Learned estimates of DFT results (not first-principles results):

Ga₂Ge₂O₇ deposited on Ga₂AsSb was studied in ML-r²SCAN with hybrid band edges (remark: a learned potential made the glass; this method failed a lab check), where its electron tunneling barrier equals 0.66 eV.
Sr₀.₆Ga₀.₄O₀.₈₇N₀.₂₂ deposited on GaN was studied in ML-r²SCAN with hybrid band edges (remark: a learned potential made the glass; this method failed a lab check), where its electron tunneling barrier equals 0.77 eV.
Within ML-r²SCAN with hybrid band edges, Ba₀.₈Hf₀.₂O₁.₂ deposited on GaN (remark: a learned potential made the glass; this method failed a lab check) is found to have an electron tunneling barrier of 1.17 eV.
Within ML-r²SCAN with hybrid band edges, Hf₀.₉Ti₀.₁O₂ deposited on GaN (remark: a learned potential made the glass; this method failed a lab check) is found to have an electron tunneling barrier of 1.55 eV.
Within ML-r²SCAN with hybrid band edges, B₀.₆Ru₀.₄O₁.₇ deposited on Ge (remark: a learned potential made the glass; this method failed a lab check) is found to have an electron tunneling barrier of 1.66 eV.
amorphous Zr0.9Sn0.1O2 on monolayer MoS2 was studied in ML-r²SCAN with hybrid band edges (remark: a learned potential made the glass; this method failed a lab check), where its electron tunneling barrier equals 1.61 eV.
amorphous In0.9Y0.1O0.91N0.39 on monolayer WS2 was studied in ML-r²SCAN with hybrid band edges (remark: a learned potential made the glass; this method failed a lab check), where its electron tunneling barrier equals -0.74 eV.
Within ML-r²SCAN with hybrid band edges, Hf₀.₉B₀.₁O₁.₆₇N₀.₁₉ deposited on 4H-SiC (remark: a learned potential made the glass; this method failed a lab check) is found to have an electron tunneling barrier of 0.74 eV.
Within ML-r²SCAN with hybrid band edges, Al₀.₆Si₀.₄O₁.₀₃N₀.₄₄ deposited on 1L-MoS₂ (remark: a learned potential made the glass; this method failed a lab check) is found to have an electron tunneling barrier of 2.20 eV.
Within ML-r²SCAN with hybrid band edges, amorphous Y0.8Lu0.2O1.5 on GaAs (remark: a learned potential made the glass; this method failed a lab check) is found to have an electron tunneling barrier of 1.76 eV.
Within ML-r²SCAN with hybrid band edges, MgSiO₃ deposited on GaN (remark: a learned potential made the glass; this method failed a lab check) is found to have an electron tunneling barrier of 3.03 eV.
Within ML-r²SCAN with hybrid band edges, Zr₀.₉Ga₀.₁O₁.₉₅ deposited on 1L-MoS₂ (remark: a learned potential made the glass; this method failed a lab check) is found to have an electron tunneling barrier of 1.84 eV.